Neural-network predictions for materials that may not exist (not calculations).

At the ML-r²SCAN+rVV10 level, trigonal Na3ScBr6 (space group P-31c) shows a formation energy with SOC of -1.86 eV atom⁻¹.

According to ML-DFT-r2SCAN, monoclinic Ba3Sr2NdTlF16 (space group P2_1) has a formation energy with SOC of -3.74 eV atom⁻¹.

According to ML-DFT-r2SCAN, Ti3NbMo (space group C2/m) has a formation energy with SOC of -0.03 eV atom⁻¹.

At the ML-r²SCAN+rVV10 level, tetragonal CsZnP (space group P4/nmm) shows a formation energy with SOC of -0.48 eV atom⁻¹.